Provenance: each value below was estimated by a machine-learned model emulating the named method, and none was calculated or measured. Some random noise has been added.

The estimated HSE06 value of the neutral-interstitial binding energy for a vacancy with four N on neighbouring lattice sites in α-Ge with nitrogen at an interstitial site attached is 1.9 eV.
The estimated HSE06 functional places the E_bind (neutral defects, isolated defects minus complex) for a N–Zn defect pair (N_{i}–Zn_{i}) in cubic Sc2O3 (Ia-3, cubic) at 4.8 eV.
Result for a layer of Ga(010) on a substrate of 4H-structured SiC(11-20) with 10.3 sulfur atoms per square nanometre sandwiched between them (remark: not checked against measurements), estimated r2SCAN level, film-substrate work of separation (including relaxation, with the impurity remaining on the surface where it is more stable): about 1.0 J m⁻².
Next is interstitial Cr next to interstitial Sc in rutile TiO2 (P42/mnm), where estimated HSE06 puts the binding energy (positive if they attract) (between neutral defects) at about -0.23 eV.
The estimated HSE06 value of the pairing energy (neutral pair from neutral constituents, energy cost of separating the pair) for the Pt-vacancy pair (Pt<sub>i</sub>–V<sub>O</sub>) in wurtzite BeO (P6<sub>3</sub>mc) is about 6.7 eV.
For the K(110)-on-WSi2(001) interface carrying 3.2e14 zirconium atoms per square centimetre (remark: not checked against measurements), the relaxed work of separation (cost per unit area of detaching the film, with the impurity on the more favourable face) at the estimated r2SCAN level of theory is 0.59 J m⁻².
The incremental binding energy (separate cluster and interstitial minus the combined complex, all neutral) for the defect in diamond-cubic Ge (Fd-3m, No. 227) made by adding one zinc atom in an interstitial position to a complex of one vacancy and three Si on adjoining lattice sites, according to estimated HSE06, is 4.95 eV.
This section concerns Rh(001) bonded to LiNbO3(11-20) with an amount of boron equivalent to 0.82 ML in between (remark: this method failed a lab check: a work of adhesion's change between two substrates), whose interfacial work of separation in estimated r2SCAN+rVV10 is 1.64 J m⁻².
